InZnMg2 [P4/mmm, no. 123] by ML-r²SCAN => ωp 9.0 eV
La7Ga8Se [P-31m] by ML-r²SCAN => ωp 2.1 eV
Sc9V5Ge8B [C2/m] by ML-r²SCAN => ωp 1.4 eV
Fe2Pt8Bi [C2/m] by ML-r²SCAN => ωp 3.2 eV